Rough figures, taken from calculations and perturbed at random.

The predicted VBO (In0.625Al0.375Sb relative to InSb) for In0.625Al0.375Sb/InSb on InSb(001), using approximate HSE06 + SOC, is 0.1 eV.
For a system consisting of Tl_Ge or Tl_Si at the Si0.5Ge0.5/Ge(001) heterointerface (1.55 × 10¹⁴ atoms per square centimeter) (remark: the alloy is an ordered stand-in), the approximate DFT (r2SCAN) relative solute energy in bulk Si0.5Ge0.5 (solute in bulk Ge taken as zero) is 0.23 eV.
For a system consisting of an interstitial Li atom neighboring an Al substitutional on Si in alpha-quartz SiO2 (remark: some electrons of Al_Si–Li_i(-2) may be the host's own), the approximate DFT (r2SCAN) (0/2-) defect level above the top of the valence band is 6.83 eV.
For the activation barrier for migration along the (0 0 1) plane (upper bound) of interstitial Sb diffusion in rutile GeO2 (charge state +5), approximate DFT (r2SCAN) yields 2.6 eV.
The short answer is that the approximate DFT (r2SCAN) solute–vacancy binding energy Eb (Eb > 0 for attraction) for Si migration by the vacancy mechanism in Cu (Fm-3m, fcc, on Cu's site, paired with a vacancy of Cu) is 0.1 eV.
At the approximate PBE0 level, the (0/-) defect level above the top of the valence band for C on N's site next to Ga on Al's site in wurtzite AlN (P63mc) is 2.2 eV.
As for 3C-SiC (110) covered by indium (remark: this method failed its lab check), the n-type Schottky barrier height with approximate r²SCAN with HSE06 band edges comes out at about 0.5 eV.
Q: What is the approximate r²SCAN+rVV10 with HSE06 band edges VBO (MoSTe relative to LaOBr) for a bilayer with lanthanum oxybromide on top of MoSTe (remark: this method failed a lab check: barrier for holes)? A: about 2.91 eV.
This section concerns B for Si in plane 1 (site 3, with 3 Co and 2 Si as neighbours) at a contact of amorphous Co0.50Si0.50 on Si, sample 4, whose dopant segregation energy referenced to the bulk in approximate HSE06 (VASP, unrelaxed, k points: 4) is about -0.69 eV.
Modelling Ga_Si in the film at the a-Ti0.50Si0.50/Si interface (sample 9, site 5, neighbors: 7 Ti, 1 Si) with approximate r²SCAN (VASP, relaxed), one finds that the change in electron Schottky barrier height is -0.03 eV.
For a Sr substitutional on Hf neighboring a Lu substitutional on Hf in baddeleyite-type HfO2 (remark: the host may rearrange around Lu_Hf–Sr_Hf(+2)), the metastable (2+/+) defect level below the bottom of the conduction band expected from approximate hybrid DFT (HSE06) is about 5.47 eV.
Based on approximate DFT (r2SCAN), the energy of the highest-lying transition state in which the impurity atom moves for V_{O}-mediated N_{O} diffusion in bixbyite Y2O3 (charge state -1) (remark: At the highest saddle the closed shell isn't the lowest electronic state) is estimated at 2.42 eV.
At the approximate r²SCAN with HSE06 band edges level, the n-type Schottky barrier height for NbO on AlN(0001) (remark: this method failed its lab check) is 2.1 eV.
For an In substitutional on Ga neighboring a Cd substitutional on Ga in wurtzite GaN (P63mc), the pairing energy (EF at midgap, energy released on pairing) at the approximate hybrid DFT (HSE06) level of theory is -0.64 eV.
